Machine-learning estimates, not calculations

We ran estimated r2SCAN on O migration by the interstitial mechanism in SiC (F-43m) (3C, charge +2) and found that its kinetic barrier to long-range diffusion is 3.35 eV.
When P_O + V_O complex with charge -1 in anatase TiO2 is calculated with surrogate r2SCAN, the kinetic barrier to long-range diffusion is 2.88 eV.
When Pt on interstitial sites in the +1 charge state in Sc2O3 (bixbyite) is calculated with estimated r2SCAN, the energy barrier for diffusion (excluding formation) is 1.41 eV.
We ran ML-estimated HSE06 on Ag on Ga's site next to Sb on Ga's site in InGaZnO4 (P2/m) (an ordered alloy) and found that its E_B (neutral) is 5.1 eV.
We ran ML-r2SCAN on Be(i) carrying total charge +2 in Y3Al5O12 (Ia-3d) (garnet) and found that its migration barrier is 0.91 eV.
We ran ML-estimated HSE06 on the nearest-neighbour pair of Sb at a site normally held by Sn and Sr substituting for Sn in rutile SnO2 and found that its association energy for Sb_Sn(+1) + Sr_Sn(0) → Sb_Sn–Sr_Sn(+1) is 0.35 eV.
When a nearest-neighbor pair of a Li_Be substitution and Cl on the O site in wurtzite BeO is calculated with ML-estimated HSE06 (remark: shallow levels aren't counted), the ε(0/-2) referenced to the valence band edge is 9.04 eV.
When Ge at a site normally held by Mg and Ga on the Mg sublattice side by side in MgO (Fm-3m) is calculated with ML-HSE06, the binding energy (positive if they attract) (Ga_Mg(+1) + Ge_Mg(+2) → Ga_Mg–Ge_Mg(+3)) is -0.65 eV.
When substitutional Ge on the Al sublattice beside substitutional As on the N sublattice in 2H-AlN is calculated with estimated HSE06, the energy lowering upon pairing, As_N(+1) + Ge_Al(+1) → As_N–Ge_Al(+2) is -0.27 eV.
We ran surrogate HSE06 on the Cr_i defect immediately neighbouring one Cr atom in an interstitial position in silicon (remark: shallow levels aren't counted) and found that its ε(+1/0) referenced to the valence band edge is 0.99 eV.
When N_O + V_O complex [0] in α-quartz SiO2 is calculated with ML-r2SCAN, the long-range migration barrier is 4.5 eV.
When one Li atom in an interstitial position immediately neighbouring Sr on the Zr sublattice in monoclinic ZrO2 is calculated with surrogate HSE06, the binding energy (Fermi level at the host's own trapped hole's level) is -0.01 eV.
We ran ML-predicted HSE06 on tantalum in place of one molybdenum atom beside rhenium in place of one molybdenum atom in molybdenite (MoS2) (P63/mmc) and found that its pair binding energy for a Fermi level at mid-gap is 0.36 eV.
When Co at an interstitial site as a nearest neighbour of one Mn atom in an interstitial position in litharge-type SnO is calculated with surrogate HSE06, the neutral complex dissociation energy is 0.21 eV.
When a nearest-neighbor pair of a Ti_Ga substitution and a N atom occupying an As site in zinc-blende GaAs is calculated with surrogate HSE06 (remark: shallow levels aren't counted), the 0/-1 charge-state transition energy above the VBM is 1.32 eV.
When S on N's site next to interstitial Fe in cubic BN is calculated with estimated HSE06 (remark: shallow levels aren't counted), the transition level above valence band (+1/0) is 4.37 eV.
When W migration by the interstitial mechanism in ZnSe (F-43m) (zinc-blende, charge +3) is calculated with surrogate r2SCAN, the migration energy is 1.34 eV.
When the C_La substitutional defect next to the V_La defect in hexagonal La2O3 (P-3m1) is calculated with surrogate HSE06 (remark: shallow levels aren't counted), the position of the 0/-2 level above the VBM is 1.49 eV.
We ran ML-estimated HSE06 on one Li atom in an interstitial position adjacent to the H interstitial in zinc-blende GaSb and found that its binding energy (positive if they attract) (between neutral defects) is 1.23 eV.
We ran surrogate HSE06 on a single Br atom replacing N immediately neighbouring the In_Si substitutional defect in beta-Si3N4 (P63/m) and found that its complex binding energy for total charge -3 is -0.51 eV.
When the -2 state of Hf on Y moving with a neighbouring V_Y in YOF (R-3m) (rhombohedral) is calculated with ML-estimated r2SCAN, the migration barrier is 3.34 eV.
We ran estimated HSE06 on the first-neighbour pair formed by a single W atom replacing Ga and C on the Ga sublattice in wurtzite GaN and found that its defect-pair binding energy for C_Ga(+1) + W_Ga(+3) → C_Ga–W_Ga(+4) is -0.31 eV.
We ran ML-HSE06 on the Si_C-Ni_i complex in diamond (C) (remark: shallow levels aren't counted) and found that its transition level above valence band (+1/0) is 2.17 eV.
We ran ML-r2SCAN on substitutional Ga on the Ta sublattice diffusing with a Ta vacancy in TaC (Fm-3m) (rock-salt) and found that its kinetic barrier to long-range diffusion is 4.7 eV.